A machine-learned model estimated all of the following values to approximate the stated functional; they are not calculations or measurements. Some random noise has been added.

Estimated r2SCAN puts the dopant segregation energy for the Zr interstitial at the boundary between SiGe(110) and a film of K (remark: an idealized interface) at -2.3 eV.
For the dopant segregation energy (best interface site relative to the semiconductor interior, negative if the interface is preferred) for an extra Au atom between lattice sites at the interface of Si(110) with an overlayer of ZrH (relaxed from COD 1540981) (remark: an idealized interface), the estimated r2SCAN value is about -3.3 eV.
In this work, the segregation energy (minimum dopant energy over interface sites minus its energy within the semiconductor) for interstitial Cr at an interface site in the Os/Si(111) stack (remark: an idealized interface) at the estimated r2SCAN level is about -2.60 eV.
The interfacial dopant segregation energy that estimated r2SCAN assigns to the Te_Si substitutional defect at the buried interface of Zr5Ge3 (Mn5Si3 type)-covered SiGe(110) (remark: an idealized interface) is about -2.2 eV.
The estimated r2SCAN number for the best-site segregation energy of one Cl atom in an interstitial position sitting between the Al film and the Ge(111) surface (remark: an idealized interface) is -2.7 eV.
With the estimated r2SCAN functional, the segregation energy (best interface site versus semiconductor bulk, negative values favour pile-up) for an interstitial Au atom at the interface of Fe (bcc) on Ge(110) (remark: an idealized interface) works out to about -2.6 eV.
The estimated r2SCAN number for the segregation energy per dopant atom of the Fe_i defect at the junction of RhGe and Si(001) (remark: an idealized interface) is -2.63 eV.
For substitutional Bi on the Si site in the interfacial region of HfRu (relaxed from COD 1538250)/Si(110) (remark: an idealized interface), estimated r2SCAN gives the interfacial segregation energy (energy at the preferred interface site, taking the semiconductor interior as zero) as about -1.6 eV.
For one Fe atom in an interstitial position at the Si(110) face beneath a layer of Pt2Si (remark: an idealized interface), we find the estimated r2SCAN segregation energy per dopant atom to be -1.5 eV.
Estimated interface segregation energy (referenced to the dopant inside the semiconductor, negative if the best interface site attracts it) for a single N interstitial at the plane of contact between BaGe6 and Si(001) (remark: an idealized interface) (estimated r2SCAN): about -2.3 eV.
The estimated r2SCAN number for the segregation energy (minimum dopant energy over interface sites minus its energy within the semiconductor) of the Ni3Ge/Si(110) interface with an interstitial O atom (remark: an idealized interface) is about -0.74 eV.
For Li at an interstitial site at the interface that Si(001) forms with a-Hf0.6Mg0.4O1.6 (remark: an idealized interface; a learned potential made the glass), the segregation energy (final minus initial energy as the dopant leaves the semiconductor interior for the best interface site) at the estimated r2SCAN level of theory is -2.2 eV.
Entry for an interface between Mn5Ge3 and SiGe(110) containing S on the Si sublattice (remark: an idealized interface): estimated r2SCAN interface segregation energy (lowest-energy interface site minus semiconductor bulk site) = -2.9 eV.
Estimated r2SCAN minimum segregation energy (interface minus semiconductor interior, at the most favourable site) for a single Ru interstitial at an interface site in the a-Dy2O3/SiGe(001) stack (remark: an idealized interface; a learned potential made the glass): -0.4 eV.
Estimated r2SCAN predicts the energy of segregation (dopant at the optimal interface site minus dopant in the semiconductor) for the TiSi/SiGe(110) heterointerface hosting substitutional B on the Si site (remark: an idealized interface) to be -1.51 eV.
The estimated r2SCAN energy of segregation (dopant at the optimal interface site minus dopant in the semiconductor) for an interface between TaNi3 (relaxed from COD 1522612) and Si(001) containing an interstitial C atom (remark: an idealized interface) is -2.3 eV.
The estimated r2SCAN segregation energy (energy change on moving the dopant from inside the semiconductor to its most stable interface site) for one Sc atom in an interstitial position at the plane of contact between ZrSi and Ge(110) (remark: an idealized interface) is -2.84 eV.
